Rough figures, taken from calculations and perturbed at random

| compound | symmetry | system | functional | remark | result |
|---|---|---|---|---|---|
| m-HfO2 | - | interstitial Li atom adjacent to the Y-on-Hf substitution | approximate HSE06 | some electrons of Y_Hf–Li_i(-2) may be the host's own; some electrons of Li_i(-1) may be the host's own | pair binding energy at total charge -2 0.21 eV |
| silicon | - | In substituting for Si as a nearest neighbour of Zn at a site normally held by Si | approximate HSE06 | - | binding energy (positive if they attract) (In_Si(-1) + Zn_Si(0) → In_Si–Zn_Si(-1)) 1.13 eV |
| HfZrO4 | Pc | C on O's site next to Y on Zr's site, an ordered alloy | approximate HSE06 | - | defect-pair binding energy for C_O(+2) + Y_Zr(-1) → C_O–Y_Zr(+1) 0.47 eV |
| α-Al2O3 | - | complex of the O vacancy and a vacant O site | approximate HSE06 | - | neutral complex dissociation energy 0.04 eV |
| 4H-SiC | - | O_i defect and a single P atom replacing Si on neighbouring sites | approximate HSE06 | - | binding energy of the complex formed via P_Si(+1) + O_i(-2) → P_Si–O_i(-1) 0.74 eV |
| zinc-blende InP | F-43m | vacancy on the P sublattice and Be on the In sublattice on neighbouring sites | approximate HSE06 | - | fixed-charge binding energy (q = +2) 0.86 eV |
| C | Fd-3m | Si on C's site next to Sn on C's site | approximate HSE06 | - | binding energy (positive if they attract) (Si_C(0) + Sn_C(0) + 2 h⁺ → Si_C–Sn_C(+2)) -0.8 eV |
| cubic GaP | - | extra H atom between lattice sites and one H atom in an interstitial position side by side | approximate HSE06 | - | complex binding energy for total charge 0 1.79 eV |